LaTi2Ga2 in P4/nmm, No. 129 / ML-r2SCAN / formation energy per atom: -0.5 eV per atom
amorphous Sr40Y36Ga24 oxide / ML-r2SCAN+rVV10 (remark: a learned potential made the glass) / tensile modulus: 77 GPa